Surrogate-model predictions (not first-principles results):

ML-r2SCAN predicts that the (110) surface of CRh in Pmma has a surface energy of 1.64 J/m2.
ML-r2SCAN gives the CaNi2Si2 (1 1 2) surface in P4/nmm a surface energy of 1.31 J/m2.
ML-r2SCAN gives the (211) surface of NaCaHfNbO6 in F-43m a surface energy of 1.33 J/m2.
ML-r2SCAN predicts that the LiSnSbTe3 (0 5 1) surface in Imm2 has a surface energy of 0.21 J/m2.
ML-r2SCAN predicts that the (11-20) surface of RbTiIO6 in P312 has a surface energy of 0.68 J/m2.
ML-r2SCAN predicts that the KLaW2O8 (0 1 0) surface in Pmmm has a surface energy of 0.33 J/m2.
ML-r2SCAN predicts that the Ti6Pd6CoAl (0 1 2) surface in Pmm2 has a surface energy of 1.84 J/m2.
ML-r2SCAN predicts that the YZnGa4Se4S3 (2 0 -1) surface in Pm has a surface energy of 0.39 J/m2.
ML-r2SCAN predicts that the IrTaO5 (0 2 1) surface in P2/c has a surface energy of 1.10 J/m2.
ML-r2SCAN+rVV10 predicts that the AgGaGeSe4 (1 2 1) surface in I-4 has a surface energy of 0.59 J/m2.
ML-r2SCAN gives the (11-22) surface of Zr3B2C2 in P-6m2 a surface energy of 2.52 J/m2.
ML-r2SCAN gives the Lu2Hf3 (0 0 1) surface in P2/m a surface energy of 1.29 J/m2.